Ca3CH in C2/m
functional: ML-DFT-r2SCAN
bulk modulus B: 28.1 GPa